Values estimated by a neural network for real and hypothetical materials.

Q: What does ML-r²SCAN give for FeNi₄Ti (P4/mmm, no. 123)?
A: The real part of the dielectric function at 633 nm is 3.0.

Task: estimate the ML-r2SCAN with spin–orbit coupling result for RbPPd₂Pt₃S₁₂ (I4/mcm, no. 140).
Answer: spin-orbit-induced spin splitting in the valence band 0.00 meV

Q: What does ML-r2SCAN+rVV10 give for the (100) surface of GeAs2 (P21)?
A: The E − E_VBM of occupied surface states is 0.146 eV.

Task: estimate the ML-r²SCAN result for CrCo₂Pt (P4/mmm, no. 123).
Answer: imaginary part of the interband dielectric function at 0.5 eV 42.5

Task: estimate the ML-r²SCAN result for Y₆PdAs₂Te₃ (C2/m, no. 12).
Answer: visible transmittance T_vis at a film thickness of 10 nm 57.2 %

Q: What does ML-r2SCAN and r2SCAN+rVV10 give for ordered Hg₀.₂Zn₀.₈Te (R3m, no. 160)?
A: The ionic contribution to the dielectric constant is 3.36.

Q: What does ML-r2SCAN+rVV10 give for BeC₂O₂N₂H₆Br₂ (P1̄, no. 2)?
A: The hole density-of-states effective mass is 7.0 m_e.

Q: What does ML-r²SCAN give for CoRhPd (P4/nmm, no. 129)?
A: The LSPR quality factor −ε′/ε″ (λ = 633 nm) is 0.72.

Task: estimate the ML-r²SCAN result for Ra₃Re₂O₉ (Fmmm, no. 69).
Answer: vibrational Helmholtz free energy at 1000 K -301 meV per atom

Task: estimate the ML-HSE06 result for CuAgS (Cmcm, no. 63).
Answer: estimated Eg (direct) 1.35 eV

Task: estimate the ML-r2SCAN+rVV10 result for ScSn₂Bi₃ (Cm, no. 8).
Answer: width of the photon-energy range with hyperbolic dispersion 0.000 eV

Task: estimate the ML-r²SCAN result for Zr₄HfC₃ (P6₃/mmc, no. 194).
Answer: elastic modulus c33 289 GPa

Q: What does ML-r2SCAN+rVV10 and r2SCAN give for GaSnON (Pca21)?
A: The wavenumber of the highest-lying longitudinal polar phonon is 726 cm^-1.

Q: What does ML-r²SCAN give for Ge₃V₂S₃ (R3̄, no. 148)?
A: The RI is 4.75.

Q: What does ML-r²SCAN give for Ta₂V₆TePt₄N₃ (P3m1, no. 156)?
A: The total magnetic moment per atom is 0.001 μB per atom.

Q: What does ML-r2SCAN with spin–orbit coupling give for AgZn2PaBr6 (P-3m1)?
A: The conduction band spin-splitting energy is 0.0 meV.

Q: What does ML-r2SCAN+rVV10 with HSE06 band edges give for a Fe_In center in ordered In₀.₅Al₀.₅As (P4̄m2, no. 115) (at the allowed chemical potentials that minimize its formation energy) (remark: further charges may be stable)?
A: The defect formation energy of the -1 charge state for EF at the valence band edge is 1.88 eV.

Q: What does ML-r2SCAN+rVV10 give for PdPb₂Se (R3̄m, no. 166)?
A: The vibrational Helmholtz free energy at 100 K is 3.1 meV per atom.

Q: What does ML-r²SCAN give for aluminum monophosphide(100) (Pnma, no. 62)?
A: The mean in-plane tensile surface stress is 0.13 N/m.

Q: What does ML-r²SCAN give for Ga₃AsSe₃ (C2, no. 5)?
A: The hole polaron effective mass is 0.66 m_e.

Q: What does ML-r²SCAN give for ordered MgTe₀.₅S₀.₅(101̄1) (R3̄m, no. 166)?
A: The estimated energy gap at the surface is 1.07 eV.

Task: estimate the ML-r2SCAN with HSE06 band edges result for V₃Ir in contact with β-Ga₂O₃(100) (remark: this method failed a lab check).
Answer: Schottky barrier to the valence band 4.00 eV

Task: estimate the ML-HSE06 result for TlLa₂IO₈ (C2/m, no. 12).
Answer: atomic volume 15.0 Å3/atom

Task: estimate the ML-r²SCAN result for Ba₃Mn₂In₉ (Immm, no. 71).
Answer: σ_abs/V for a small spherical nanoparticle in water at λ = 700–1350 nm 4.55 μm²/μm³

Task: estimate the ML-r²SCAN result for Zr₉Ga₁₄As₁₂Pt₇ (Cm, no. 8).
Answer: crystal density 8.55 g/cm³

Task: estimate the ML-r2SCAN shifted to the HSE06 gap result for KAsN2O8 (P-3).
Answer: energy at which direct absorption first reaches 1 per micrometre 5.47 eV

Q: What does ML-r2SCAN+rVV10 shifted to the HSE06 gap give for C₁₁H₉MnClB₃S (P1̄, no. 2)?
A: The refractive index at a wavelength of 589 nm is 2.01.

Q: What does ML-r²SCAN give for NpNi4P (Immm)?
A: The energy advantage of parallel spin alignment over the best alternative arrangement is -26 meV per magnetic atom.

Task: estimate the ML-r2SCAN+rVV10 and r2SCAN result for AlPS4 (P-42c).
Answer: mean polar LO phonon energy 53.0 meV

Q: What does ML-r2SCAN+rVV10 with HSE06 band edges give for a Sn_Sb center in BiSbTe₃ (P2/m, no. 10) (at the allowed chemical potentials that minimize its formation energy) (remark: further charges may be stable)?
A: The defect formation energy of the 0 charge state for EF at the valence band edge is 0.24 eV.

Task: estimate the ML-r²SCAN result for ThFe5Ni9 (P-3m1).
Answer: R(650 nm) 62.0 %

Task: estimate the ML-r²SCAN result for Li₂CeB₁₂ (Imm2, no. 44).
Answer: Debye temperature θD 911 K